{"compound": "Si0.34375Ge0.65625/ZnSe on Ge(110)", "method": "ML-HSE06 + SOC", "remark": "this method failed a lab check", "ΔE_v (Si0.34375Ge0.65625 relative to ZnSe) [eV]": 1.35}
{"compound": "GdYO3/SrSnO3 heterojunction, pseudomorphic on SrZrO3(001)", "method": "an ML model of a dielectric-dependent hybrid + SOC", "remark": "this method failed a lab check", "ΔE_v (GdYO3 relative to SrSnO3) [eV]": 0.73}
{"compound": "hexagonal indium(III) phosphide", "space_group": "P63mc", "system": "S dopant on a P site (S_P), in the growth that favours it most", "method": "ML-r2SCAN+rVV10 with HSE06 band edges", "remark": "further charges may be stable", "formation energy (E_F = E_g/2) [eV]": 0.01}
{"compound": "amorphous W66B10Sc24", "method": "ML-r2SCAN meta-GGA", "remark": "a learned potential made the glass", "formation energy E_f [eV atom⁻¹]": 0.25}
{"compound": "amorphous Ga0.7Ho0.3O1.5 on GaN", "method": "ML-r2SCAN with hybrid band edges", "remark": "a learned potential made the glass; this method failed a lab check; 4f levels left out", "conduction band discontinuity (Ga0.7Ho0.3O1.5 minus GaN) [eV]": 0.72}
{"compound": "orthorhombic YScO2I2", "space_group": "Pmm2", "method": "ML-r2SCAN+rVV10", "predicted energy band gap [eV]": 2.86}
{"compound": "1T-PdTe2(0001) deposited on cubic TiCoSb(110)", "method": "ML-r2SCAN+rVV10", "remark": "this method failed a lab check", "work of interfacial separation [J m-2]": 1.57}
{"compound": "monoclinic Sc7GaO12", "space_group": "C2/c", "system": "O vacancy migration, ion charge: -2, path: the easiest", "method": "ML-r2SCAN on a learned potential's paths", "migration barrier [eV]": 1.02}